- K3LiTcGe2H15 (P2_1/c, No. 14): ML-r2SCAN meta-GGA hole mass 12.7 m_e
- Bi2Sn2S5 (P-3m1, No. 164): ML-r2SCAN meta-GGA hole mass 0.49 m_e
- SrPo (Fm-3m): ML-r2SCAN+rVV10 hole mass 0.53 m_e
- O20H13N3S (Cm, No. 8): ML-r2SCAN+rVV10 hole mass 31.4 m_e
- La3LuZr4O14 (P21): ML-r2SCAN meta-GGA hole mass 5.3 m_e
- PbSnS3 (P2_1/c, No. 14): ML-r2SCAN+rVV10 hole mass 0.99 m_e
- Gd3YO6 (Cmc2_1, No. 36): ML-r2SCAN+U hole mass 2.98 m_e
- Ba4Bi2Se (I4mm, No. 107): ML-r2SCAN+rVV10 hole mass 0.52 m_e